A fitted model's guesses for materials that may not exist

an ML model of a dielectric-dependent hybrid + SOC predicts that β-Al1.5In0.5O3/β-Al1.5Ga0.5O3 on β-Ga2O3(−201) (remark: this method failed a lab check) has a CBO (β-Al₁.₅Ga₀.₅O₃ − β-Al₁.₅In₀.₅O₃) of 0.2 eV. an ML model of a dielectric-dependent hybrid + SOC predicts that BaₓSr₁₋ₓTiO₃ (x = 0.5)/K₀.₅Ag₀.₅Ta₀.₅Nb₀.₅O₃, (001) orientation, at the in-plane lattice constant of SrSnO₃ (remark: this method failed a lab check) has a CBO (K₀.₅Ag₀.₅Ta₀.₅Nb₀.₅O₃ − Ba₀.₅Sr₀.₅TiO₃) of -0.2 eV. an ML model of a dielectric-dependent hybrid + SOC gives PbGeO₃/KTaO₃, (001) orientation, at the in-plane lattice constant of BaSnO₃ (remark: this method failed a lab check) a CBO (KTaO₃ − PbGeO₃) of 1.8 eV. an ML model of a dielectric-dependent hybrid + SOC predicts that β-AlGaO₃/β-(InₓGa₁₋ₓ)₂O₃ (x = 0.125), (2̄01) orientation, at the in-plane lattice constant of β-Al₀.₂₅Ga₁.₇₅O₃ (remark: this method failed a lab check) has a CBO (β-In₀.₂₅Ga₁.₇₅O₃ − β-AlGaO₃) of -0.9 eV. an ML model of a dielectric-dependent hybrid + SOC predicts that BaₓSr₁₋ₓTiO₃ (x = 0.5)/PbSnO₃, (001) orientation, at the in-plane lattice constant of SrHfO₃ (remark: this method failed a lab check) has a CBO (PbSnO₃ − Ba₀.₅Sr₀.₅TiO₃) of 0.1 eV. an ML model of a dielectric-dependent hybrid + SOC gives LaGaO₃/SrₓBa₁₋ₓTiS₃ (x = 0.5), (001) orientation, at the in-plane lattice constant of PbHf₀.₅Sn₀.₅O₃ (remark: this method failed a lab check) a CBO (Sr₀.₅Ba₀.₅TiS₃ − LaGaO₃) of -2.0 eV. an ML model of a dielectric-dependent hybrid + SOC predicts that BaZrO₃/LaScₓIn₁₋ₓO₃ (x = 0.75), (001) orientation, at the in-plane lattice constant of LaScO₃ (remark: this method failed a lab check) has a CBO (LaSc₀.₇₅In₀.₂₅O₃ − BaZrO₃) of 1.6 eV. an ML model of a dielectric-dependent hybrid + SOC gives La₀.₅Bi₀.₅Al₀.₇₅Sc₀.₂₅O₃/SrZrₓSn₁₋ₓO₃ (x = 0.25), (001) orientation, at the in-plane lattice constant of KTaO₃ (remark: this method failed a lab check) a CBO (SrZr₀.₂₅Sn₀.₇₅O₃ − La₀.₅Bi₀.₅Al₀.₇₅Sc₀.₂₅O₃) of 0.5 eV. an ML model of a dielectric-dependent hybrid + SOC gives β-(AlₓGa₁₋ₓ)₂O₃ (x = 0.625)/β-Al₀.₇₅In₀.₅Ga₀.₇₅O₃, (2̄01) orientation, at the in-plane lattice constant of β-Al₀.₅Ga₁.₅O₃ (remark: this method failed a lab check) a CBO (β-Al₀.₇₅In₀.₅Ga₀.₇₅O₃ − β-Al₁.₂₅Ga₀.₇₅O₃) of -0.9 eV. an ML model of a dielectric-dependent hybrid + SOC predicts that β-Al1.25In0.25Ga0.5O3/β-Al0.75Ga1.25O3 on β-Al0.25In0.5Ga1.25O3(−201) (remark: this method failed a lab check) has a CBO (β-Al₀.₇₅Ga₁.₂₅O₃ − β-Al₁.₂₅In₀.₂₅Ga₀.₅O₃) of -0.2 eV. an ML model of a dielectric-dependent hybrid + SOC gives YScO3/SrSnO3 on SrSnO3(001) (remark: this method failed a lab check) a CBO (SrSnO₃ − YScO₃) of -2.9 eV. an ML model of a dielectric-dependent hybrid + SOC gives KNbO₃/SrHfO₃, (001) orientation, at the in-plane lattice constant of BiScO₃ (remark: this method failed a lab check) a CBO (SrHfO₃ − KNbO₃) of 3.0 eV.